# Surrogate-model predictions for known or invented materials (not calculations)

ML-r2SCAN predicts that the MoRuSb4 (0001) surface (P63mc) has a F adsorption energy (r2SCAN) of -0.43 eV.